Approximate values from a learned model:

* WMnFeIr [F-43m, No. 216]: ML-HSE predicted E$_{gap}$ 0.00 eV
* GdClF2 [P21/m]: ML-HSE predicted E$_{gap}$ 6.56 eV
* SnZnS2 [P3m1]: ML-HSE predicted E$_{gap}$ 1.72 eV
* ordered Mg$_{0.5}$Zn$_{0.5}$As$_2$ [I4$_1$22, No. 98]: ML-G0W0 with spin-orbit coupling predicted E$_{gap}$ 1.38 eV
* Ti(TeO$_3$)$_2$ [P2$_1$, No. 4]: ML-HSE predicted E$_{gap}$ 4.06 eV
* Al2CF2 [P-3m1]: ML-GW (G0W0 from r2SCAN) predicted E$_{gap}$ 4.49 eV
* InGaI3 [P21/c]: ML-HSE predicted E$_{gap}$ 2.91 eV
* Ra$_4$Ce$_2$O$_9$ [P2$_1$/c, No. 14]: ML-HSE predicted E$_{gap}$ 3.58 eV